Learned estimates of DFT results for materials that may not exist (not first-principles results):

At the ML-r2SCAN meta-GGA level, La6GeTe2S3 in #12 shows a highest plasma frequency ω_p in any direction of 3.2 eV.

According to ML-r2SCAN meta-GGA, Ni2Se in #123 has an average speed of sound of 2.6 km s⁻¹.

At the ML-r2SCAN meta-GGA level, silver gallium sulfide in #122 shows a lattice vibrational free energy at 298 K of -21 meV atom⁻¹.

According to ML-r2SCAN meta-GGA, RbLiCeF6 in P-31c has a hole effective mass along [001] of 22 m_e.

According to ML-r²SCAN+U, KMnCrI6 in #163 has a splitting between the lowest CB and the next like-spin CB of 0.0 eV.

According to ML-r²SCAN+rVV10, Rb7O2ICl2 in #44 has an energy separation between the two lowest conduction bands of 1.3 eV.

According to ML-r²SCAN + spin-orbit coupling, K2CuS in Fm-3m has a linear spin-splitting coefficient for holes of 0.000 eV Å.

At the ML-r²SCAN+rVV10 level, AlGaC8O8F12 in #2 shows a density of states effective mass for electrons of 11 m_e.